- Hf2O6Pd (Pca2_1), T = 300 K: ML-r²SCAN heat-capacity-weighted anharmonic linewidth (% of frequency) 1.31
- GaLi3O3 (P2_1/c), T = 300 K: ML-r²SCAN heat-capacity-weighted anharmonic linewidth (% of frequency) 2.27
- CsTe3YZn (Cmcm), T = 300 K: ML-r²SCAN+rVV10 heat-capacity-weighted anharmonic linewidth (% of frequency) 2.10
- Mn2MoS12 (C2/c), T = 300 K: ML-r²SCAN heat-capacity-weighted anharmonic linewidth (% of frequency) 0.99
- In4S5 (C2/m), T = 300 K: ML-r²SCAN heat-capacity-weighted anharmonic linewidth (% of frequency) 5.70
- CaLi2O4Sn (P3_121), T = 300 K: ML-r²SCAN heat-capacity-weighted anharmonic linewidth (% of frequency) 2.60
- Br3Ga (P2_1/c), T = 300 K: ML-r²SCAN+rVV10 heat-capacity-weighted anharmonic linewidth (% of frequency) 4.11
- Ga2S2Te (I4_1md), T = 300 K: ML-r²SCAN+rVV10 heat-capacity-weighted anharmonic linewidth (% of frequency) 1.08